Estimates, from a fitted model

Columns: ML-estimated static dielectric constant; ML-estimated coefficient of linear thermal expansion [10⁻⁶ K⁻¹]
CaMnF$_{6}$, 5.4, 15.9
Rb$_{3}$Lu(AsO$_{4}$)$_{2}$, 9.2, 20.8
PbTi$_{0.3}$Sn$_{0.7}$O$_{3}$, 328, 8.8
PbGe$_{0.7}$Hf$_{0.3}$O$_{3}$ (P4mm), 120, 6.5
NaNbS$_{2}$O$_{7}$ (Cmc2$_{1}$), 12.3, 21.0
Dy2CuO4, 16.5, 11.9
YbTaTiS$_{6}$ (Pbcn), 36.0, 13.0
Ca$_{6}$CeC$_{2}$O$_{12}$, 11.7, 10.4
MnAg$_{2}$O$_{3}$ (C2/m), 13.4, 9.9
PIrO4, 6.7, 6.5
CeVS$_{4}$, 13.9, 11.6
HgSm$_{2}$O$_{4}$ (Fd-3m), 15.1, 7.7
Ca$_{0.15}$Sr$_{0.85}$GeF$_{6}$, 6.3, 21.8
Cr$_{4}$TlF$_{13}$, 7.7, 15.7
CaCu$_{2.25}$Zn$_{0.75}$Ti$_{4}$O$_{12}$, 114, 10.0
Pr$_{2}$Bi$_{2}$Ti$_{3}$O$_{12}$ (Fmm2), 99, 8.6
Na$_{1.5}$Ag$_{0.5}$MoO$_{4}$, 7.9, 21.7
BaZrTi3O9, 40.9, 6.1
SrTb$_{2}$CuO$_{5}$, 16.6, 9.6
Nd$_{4}$TiTe$_{8}$, 26.3, 16.1
NdScSe$_{3}$, 21.5, 12.7
Ca$_{1.83}$Mg$_{0.13}$Ta$_{1.87}$O$_{6.39}$, 44.8, 9.3
CuCS$_{3}$, 6.6, 16.2
Ba$_{0.8}$Sr$_{0.2}$Ca$_{2}$MgSi$_{2}$O$_{8}$, 12.0, 11.0